The ML-estimated Poisson's ratio ν of YSi0.92C0.75 is 0.24 (room temperature).